Surrogate-model predictions for real and hypothetical materials (not simulated directly):

We ran ML-r2SCAN+rVV10 with HSE06 band edges on the Na(110)/corundum-type Al2O3(11−20) interface and found that its electron barrier height is 2.29 eV. We ran ML-HSE06+SOC on the interface of ZnSe0.5Te0.5 with GaAs grown on GaAs(001) (remark: this method failed a lab check) and found that its band offset CBM(GaAs) − CBM(ZnSe0.5Te0.5) is -0.46 eV. We ran ML-r2SCAN+rVV10 on the BiOI monolayer/1T-TaSe2 interface and found that its unrelaxed work of separation W_sep is 0.24 J m-2. We ran an ML model of a learned potential on amorphous Ge54Ga15Si13Se18 and found that its dens. is 4.63 g cm⁻³. When a film of NiSi2(110) [Fm-3m] on AlSb(110) [F-43m] is calculated with ML-r2SCAN+rVV10 with HSE06 band edges (remark: this method failed a lab check), the electron barrier height is 0.86 eV. We ran ML-r2SCAN+rVV10 on Rh3Al (space group P2) and found that its modulus of rigidity (G) is 92 GPa. When a Pd3Tc gate electrode on amorphous HfO2 is calculated with ML-r2SCAN meta-GGA (remark: a learned potential made the glass; this method failed a lab check), the effective work function is 4.61 eV. When As3Se4 (space group R-3m) is calculated with ML-DFT (PBEsol), the bulk resistivity at room temperature is 58 uOhm cm. We ran ML-r2SCAN+rVV10 on the Ba2O4Ta (102) surface (space group I4/mmm) and found that its specific surface energy is 0.91 J m-2. When CaPdF6(01-12) [R-3]/FeSe2(001) [Pnnm] is calculated with ML-r2SCAN+rVV10 (remark: this method failed a lab check), the work of separation per unit area is 1.18 J m-2. When the HoIO3Te (101) surface (space group I-4) (from the bulk band edges) is calculated with ML-HSE06 hybrid DFT (remark: 4f levels left out), the ionization energy is 6.86 eV. We ran ML-r2SCAN+rVV10 with HSE06 band edges on Cmcm ZrSi(001) on R-3c InF3(0001) (remark: this method failed a lab check) and found that its electron barrier height is 0.23 eV. When a single Te ↔ Pt site swap in Pt8Te (space group I4/mmm) (charge: 0) is calculated with ML-r2SCAN meta-GGA, the antisite pair formation energy (nearby sites) is 1.69 eV. We ran ML-HSE06+SOC on the interface of Al0.875Ga0.125As with Al0.75Ga0.25As0.6875Sb0.3125 grown on GaAs(001) (remark: this method failed a lab check) and found that its band offset VBM(Al0.875Ga0.125As) − VBM(Al0.75Ga0.25As0.6875Sb0.3125) is -0.67 eV. When the (211) surface of NpRh8 (space group I4/mmm) is calculated with ML-r2SCAN meta-GGA, the specific surface energy is 2.21 J m-2. When Ba8Fe3NiAt6 (space group P312) (temperature: 300) is calculated with ML-r2SCAN+rVV10, the direction-averaged phonon thermal conductivity of the isotopically pure crystal at 300 K from the Boltzmann transport equation with r2SCAN is 0.65 W/(m·K).